Estimated by a model fitted to DFT

## bcc W(100) on top of cubic LuPd(100)
ML-r2SCAN+rVV10 results
W_sep: 3.9 J m-2

## cubic ZrIr3(100) on top of monoclinic ZnAs2(100)
ML-r2SCAN+rVV10 results
remark: this method failed a lab check: work of separation
W_sep: 2.9 J m-2

## antifluorite K2Te(110) on top of tetragonal InGaAs2(100) [zincblende (110)]
ML-r2SCAN+rVV10 results
W_sep: 0.6 J m-2

## CsCl-type HoHg(110) on top of antifluorite Mg2Si(110)
ML-r2SCAN+rVV10 results
remark: this method failed a lab check: work of separation
W_sep: 1.8 J m-2

## orthorhombic RuSb2(010) on top of spinel Mg2GeO4(111)
ML-r2SCAN+rVV10 results
W_sep: 1.8 J m-2

## hcp Os(10-10) on top of γ-AgI(110)
ML-r2SCAN+rVV10 results
remark: this method failed a lab check: work of separation
W_sep: 1.6 J m-2

## rhombohedral Ge4As2Te7(0001) on top of half-Heusler ZrCoBi(110)
ML-r2SCAN+rVV10 results
W_sep: 1.3 J m-2

## hexagonal WB2(0001) on top of cubic ZnS(111)A
ML-r2SCAN+rVV10 results
remark: this method failed a lab check: work of separation
W_sep: 2 J m-2

## monoclinic Nb2Se(001) on top of orthorhombic Ba2ZnSb2(010)
ML-r2SCAN+rVV10 results
remark: this method failed a lab check: work of separation
W_sep: 0.7 J m-2

## trigonal MgO2H2(0001) on top of rhombohedral B6As(0001)
ML-r2SCAN+rVV10 results
W_sep: 0.4 J m-2

## orthorhombic K2S3(010) on top of tetragonal SrMoO4(112)
ML-r2SCAN+rVV10 results
W_sep: 0.9 J m-2

## L12 NbIr3(110) on top of fcc Rh(100)
ML-r2SCAN+rVV10 results
W_sep: 5.5 J m-2

## cubic HfN(100) on top of orthorhombic Hf3AlN(001)
ML-r2SCAN+rVV10 results
W_sep: 2.7 J m-2

## tetragonal TaO2(101) on top of fcc Pd(110)
ML-r2SCAN+rVV10 results
W_sep: 3.4 J m-2

## L10 NbIr(110) on top of hexagonal MoSe2(0001)
ML-r2SCAN+rVV10 results
remark: this method failed a lab check: work of separation
W_sep: 1.6 J m-2

## cubic ZrRu(110) on top of chalcopyrite AgInTe2(110)
ML-r2SCAN+rVV10 results
remark: this method failed a lab check: work of separation
W_sep: 2 J m-2

## tetragonal Sn(101) on top of cubic CoSi2(111)
ML-r2SCAN+rVV10 results
W_sep: 1.9 J m-2

## δ-Ni2Si(100) on top of monoclinic YNbO4(010)
ML-r2SCAN+rVV10 results
remark: this method failed a lab check: work of separation
W_sep: 1.3 J m-2